According to ML-r²SCAN+rVV10 with HSE06 band edges, a Va$_{\mathrm{Sr}}$ center in monoclinic BaSr$_5$Te$_6$ [No. 12] (in the growth that favours it most) (remark: further charges may be stable) has a ΔH$_f$ (E$_F$ = E$_{VBM}$ + E$_g$/2) of 1.11 eV.
At the ML-r²SCAN with HSE06 band edges level, an Al$_{\mathrm{Si}}$ center in monoclinic O$_7$Si$_2$Y$_2$ [No. 12] (in the growth that favours it most) (remark: further charges may be stable) shows a ΔH$_f$ (E$_F$ = E$_{VBM}$ + E$_g$/2) of 0.20 eV.
According to ML-r²SCAN with HSE06 band edges, Zn on Cu's site in Cu2MgSnS4 [I-42m] (in the growth that favours it most) (remark: further charges may be stable) has a ΔH$_f$ (E$_F$ = E$_{VBM}$ + E$_g$/2) of 0.41 eV.
At the ML-r²SCAN with HSE06 band edges level, a Li$_{\mathrm{Na}}$ center in monoclinic LiNaO$_2$ [No. 11] (in the growth that favours it most) (remark: further charges may be stable) shows a ΔH$_f$ (E$_F$ = E$_{VBM}$ + E$_g$/2) of 0.00 eV.